Estimated by a model fitted to DFT

Calculations on YbIn(111)/Tm(0001) with ML-predicted r2SCAN+rVV10 yield a work of separation of 2.41 J/m².
Calculations on ScPt(110)/ZrN(100) with ML-predicted r2SCAN+rVV10 yield a work of separation of 2.48 J/m².